1. B in an hcp Co matrix (T = 450 K): ML-DFT (r2SCAN) grain boundary segregation free energy -1.32 eV
2. Rb₂Cu₃NiF₁₂ (C2): ML-r2SCAN+U and HSE06 static relative permittivity 7.4
3. Ba₆SrCa₂ (Fmmm), (1 0 0) surface: ML-DFT-PBEsol E_vac − E_F 2.48 eV
4. CsC₇Bi₃ (P6̄): ML-r2SCAN+rVV10 predicted bandgap energy 0.00 eV